A fitted model's guesses for real and hypothetical materials

formula	symmetry	case	functional	remark	result
I-42d AgInS2(110) on I-42d CuInS2(110)	-	-	ML-r2SCAN+rVV10	this method failed a lab check	W_sep 1.2 J m-2
monoclinic ordered LiAgHg0.5Zn1.5As2S6	C2	(100)-oriented surface	ML-r²SCAN	-	γ_surf 0.4 J m-2
SrV2O6	C2/m	(10-1) surface	ML-r²SCAN	-	ionization potential 7.5 eV
cubic Cs2O	Fm-3m	-	ML-r2SCAN+rVV10	-	formation energy from the elements -1.1 eV/atom
orthorhombic TaNiZn4	Cmcm	(100)-oriented surface	ML-r²SCAN	-	workfunction 4.5 eV
Co(0001) on top of CaF2(111) (fluorite type)	-	-	ML-r2SCAN+rVV10 with HSE06 band edges	-	n-type Schottky barrier 3.8 eV
orthorhombic Sr2GeSe2S2	Ama2	-	ML-r²SCAN	-	mean κ_lat at 300 K with no phonon–isotope scattering (r2SCAN phonon BTE) 1.0 W/m-K
monoclinic BiPO4	P2_1/c	nitrogen on the phosphorus site (N_P)	ML-DD-RSH-CAM	further charges may be stable	acceptor ionization energy (-/0) 3.3 eV
monoclinic Cs5Mg2Ag2AsSe4S3	Pc	-	ML-r2SCAN+rVV10	-	hole effective mass m_p* 2.8 m_e
orthorhombic Na6Y2Mg3Te6S3	Fdd2	sodium on the tellurium site (Na_Te)	ML-r2SCAN with HSE06 band edges	further charges may be stable	acceptor ionization energy (-/0) 2.4 eV
monoclinic MnInF5	C2/c	-	ML-r2SCAN+U	-	hole effective mass m_p* 7 m_e
tetragonal ordered Hg0.5Cd0.5Se	P4_2/m	-	ML-r2SCAN+rVV10	-	shear modulus 5 GPa
Y3Ti2Al	P-3m1	(01-14) surface	ML-r2SCAN+rVV10	-	workfunction 3.4 eV
tetragonal LaTbMg4Si4	P4/mmm	-	ML-r²SCAN	-	formation energy from the elements -0.5 eV/atom
hexagonal Sc2Co2P	P6_3/mmc	(0001)-oriented surface	an ML model of the study of adsorption in HSE06 (starting from r2SCAN+rVV10's structures)	-	O adsorption energy (HSE06) -2.2 eV
orthorhombic Lu2Ti5Fe10P8	Imm2	-	ML-r²SCAN	-	plasma frequency ω_p 1.3 eV
rhombohedral BiFe(GaO3)2	R-3	-	ML-r2SCAN+U and HSE06	-	high-frequency dielectric constant ε_∞ 4.9
Co(0001) on top of Sc-terminated ScB2(0001) (aluminium diboride type)	-	-	ML-r2SCAN+rVV10	this method failed a lab check	W_sep 4.1 J m-2
β-AlIn0.25Ga0.75O3/β-Al0.25In0.25Ga1.5O3 on β-Al0.25Ga1.75O3(010)	-	-	an ML model of a dielectric-dependent hybrid + SOC	this method failed a lab check	valence-band offset (β-AlIn0.25Ga0.75O3 minus β-Al0.25In0.25Ga1.5O3) -0.1 eV
AmK2O5	P3m1	-	ML-HSE06	-	estimated energy band gap 2.2 eV
monolayer InSe on NiSi2(110)	-	-	ML-r2SCAN+rVV10 with HSE06 band edges	this method failed a lab check	n-type Schottky barrier 0.5 eV
tetragonal Y8Mg5Si5Ge2Mo2	I4/mcm	-	ML-r²SCAN	-	estimated energy band gap 0.0 eV
hexagonal Pd6GaSn2	P-62m	(20-21)-oriented surface	ML-r2SCAN+rVV10	-	γ_surf 1.5 J m-2
orthorhombic Hf2Pt3In5	Cmc2_1	(021)-oriented surface	ML-r²SCAN	-	γ_surf 1.2 J m-2
junction between In0.375Ga0.625As0.0625Sb0.9375 and AlAs1−xSbx (x = 0.5625) (substrate: GaSb(001))	-	-	ML-HSE06 + SOC	this method failed a lab check	valence-band offset (In0.375Ga0.625As0.0625Sb0.9375 minus AlAs0.4375Sb0.5625) 0.7 eV
P2SnTe	P4/mmm	(100) surface	ML-r²SCAN	-	γ_surf 0.2 J m-2
monoclinic Ca4AsI5	C2/m	-	ML-DD-RSH-CAM with spin-orbit coupling	-	estimated energy band gap 3.4 eV
triclinic In3B4	P-1	-	ML-r²SCAN	-	plasma frequency ω_p 5.8 eV
monoclinic Zn15AgCu8O24	C2	-	ML-r2SCAN+U	-	incompressibility 147 GPa
triclinic Sr3PbS4	P-1	-	ML-r2SCAN+rVV10	-	formation energy from the elements -2.0 eV/atom
orthorhombic HfZrZn2Ga	Amm2	-	ML-r²SCAN	-	estimated energy band gap 0.0 eV
junction between InxAl1−xP (x = 0.6875) and Zn0.875Mg0.125S0.1875Se0.8125 (substrate: AlP(001))	-	-	ML-HSE06 + SOC	this method failed a lab check	valence-band offset (In0.6875Al0.3125P minus Zn0.875Mg0.125S0.1875Se0.8125) 0.6 eV